Estimates, from a fitted model

Columns: ML-estimated average volume per atom [Å³]; ML-estimated heat of formation [eV/atom]
Rb6NaU3Si4S20F 27 -1.4
Sc<sub>15</sub>Pu<sub>2</sub>Br<sub>33</sub> 28 -1.8
K4Y2USi0.5Ge3.5O16 15.7 -2.7
Ga<sub>5</sub>Al<sub>7</sub>U<sub>4</sub> 19.3 -0.38
U4As6Ni7 16.1 -0.71
W<sub>3</sub>U<sub>2</sub>Rb<sub>2</sub>O<sub>16</sub> 16.3 -2.6
NpCu 19.4 -0.07
F<sub>7</sub>Na<sub>3</sub>Th (P2<sub>1</sub>/m) 13.6 -3.7
USiTe 24 -0.77